To the reader: each result here is what a machine-learned model estimates the named functional would give, not a calculation or measurement. Some random noise has been added.

The estimated r2SCAN+rVV10 result for the work of separation of a film of Rh(001) on SnO2(110) (rutile structure) with 9.3 atoms of N per square nanometre at the interface (remark: this method failed a lab check: a work of adhesion's change between two substrates) is about 1.3 J/m².
According to estimated r2SCAN, the interfacial work of separation (both surfaces relaxed, impurity retained by the one that binds it more strongly) for wurtzite-type BeO(11-20) coated with Au(111), with 2.0e14 atoms/cm² of B at the boundary (remark: not checked against measurements) equals 0.1 J/m2.
Our estimated r2SCAN+rVV10 estimate of the relaxed adhesion energy (work per area to split the interface, minimized over which surface keeps the impurity) for the Zn(0001)/rhombohedral trifluoride-type AlF3(11-20) junction incorporating S at a dose of 1.4e15 cm^-2 (remark: this method failed a lab check: a work of adhesion's change between two substrates) is 0.4 J/m2.
The short answer is that the estimated r2SCAN+rVV10 relaxed work of separation (impurity left on the energetically preferred surface) for Ta-ended ε-Fe2N-type Ta2N(10-11) coated with Au(111), with O at 0.20 monolayer coverage at the boundary (remark: this method has passed no lab check, and failed one on pairs that react) is 2.5 J/m².
According to estimated r2SCAN+rVV10, the work of adhesion (energy per area to part the interface into relaxed surfaces, leaving the impurity where the energy is lower) for Cu(001) on ζ-Fe2N-type V2C(111) with 2.2e14 Zr atoms per square centimetre where the two meet (remark: this method has passed no lab check, and failed one on pairs that react) equals 3.7 J/m2.
Based on estimated r2SCAN+rVV10, the relaxed work of separation for the Ta(110)/rock salt-type MgO(001) boundary decorated with 5.7 Cr atoms per square nanometre (remark: this method failed a lab check: a work of adhesion's change between two substrates) is estimated at 1.46 J/m².
The value we adopt for the estimated r2SCAN interfacial work of separation of the Cd(0001)/FeSi-type RhSi(001) stack with 2.7e14 Mg atoms per square centimetre between the layers (remark: not checked against measurements) is about 1.5 J/m².
According to estimated r2SCAN+rVV10, the relaxed work of separation for an interface holding S at 8.9 atoms per nm² between In(101) and HfN(001) (rock salt structure) (remark: this method has passed no lab check, and failed one on pairs that react) equals 2.0 J/m2.
Using estimated r2SCAN+rVV10, we find that the relaxed work of separation (impurity left on the energetically preferred surface) for the NiAl(110)/CuAl2-type Ni2B(112) stack with Cl at an areal density of 7.1 nm^-2 between the layers (remark: this method has passed no lab check, and failed one on pairs that react) is 0.95 J/m2.
The estimated r2SCAN+rVV10 data give the work of separation for a layer of NiAl(110) on a substrate of B-ended aluminium diboride-type YB2(0001) with O impurities at 3.2e14 cm⁻² sandwiched between them (remark: this method has passed no lab check, and failed one on pairs that react) as about 3.3 J/m2.
We report the estimated r2SCAN+rVV10 relaxed work of adhesion for the Ag(111)/baddeleyite-type HfO2(111) interface after the addition of an amount of F equivalent to 0.43 ML (remark: this method failed a lab check: a work of adhesion's change between two substrates) as 1.9 J/m2.
